According to ML-r²SCAN, Al1 Au2 Mg2 (P2₁/c, no. 14) (remark: without LO-TO splitting) has a highest zone-center phonon of 318 cm-1. According to ML-r2SCAN+U, MnCrTi(AsO4)3 (R3c) (at 300 K) has an isotopically pure lattice thermal conductivity of 3.1 W/(m K). At the ML-r2SCAN+rVV10 with HSE06 band edges level, F-43m CdSe(110) on P21/c As2S3(010) shows a valence offset (film less substrate) of 0.4 eV. At the ML-r2SCAN+rVV10 level, amorphous Si₆₉H₂₆Ta₅ (density 2.498 g/cm³) (remark: a learned potential made the glass) shows a Young's modulus of 121 GPa. According to ML-r²SCAN, amorphous SiO2/HfO2 with an oxide layer of 75% Sm and 25% Ba (remark: a learned potential made the glass; this method failed a lab check; the HfO2 is largely crystalline) has a threshold shift of -0.79 V. At the ML-r2SCAN+rVV10 level, Mn6 P4 Sc1 (P6̄m2, no. 187) shows a bulk modulus of 114 GPa. At the ML-r²SCAN level, a neutral nickel-site vacancy in Cu3 La1 Ni1 (I4mm, no. 107) (Ni-rich chemical potentials) shows a formation energy of 0.9 eV. According to ML-r²SCAN, a dilute Sc impurity in fcc Ga has a heat of solution from its element of -1.5 eV. At the ML-HSE06 level, B1 Na3 O14 Si4 Zn3 (P1̄, no. 2) shows an electronic permittivity of 2.5. According to ML-r2SCAN+rVV10, La3 Pa1 Rb3 Se8 (R3̄m, no. 166) has an estimated band gap of 0.7 eV. According to an ML model of the study of a defect (r2SCAN+rVV10, against HSE06's band edges), a hydrogen interstitial defect in Ag1 As2 La3 Te2 (P4̄m2, no. 115) (remark: further charges may be stable) has a defect's formation energy in mid-gap, under the growth that favours it of 1.2 eV. At the ML-r²SCAN level, Sr8Pt2Au (C2/m) shows a shear modulus of 10 GPa.